Q: What does ML-r2SCAN give for Te₀.₅₉Se₀.₃₂Sb₀.₀₉ glass (remark: a learned potential made the glass)?
A: The static dielectric constant is 32.